A fitted model's guesses for materials that may not exist (not calculations):

ML-r2SCAN+rVV10 gives Zr6Mn7Al16 (Fm-3m) a bulk modulus K of 109 GPa.